Rough figures, taken from calculations and perturbed at random

ZnO (zinc oxide), complex formed by In replacing Zn and an O vacancy by approximate HSE06 -> pairing energy (Fermi level at the conduction band minimum, > 0 is attractive) 0.49 eV
4H-silicon carbide, complex formed by Al replacing Si and P replacing Si by approximate HSE06 -> pairing energy (neutral pair from neutral constituents, > 0 is attractive) 3.28 eV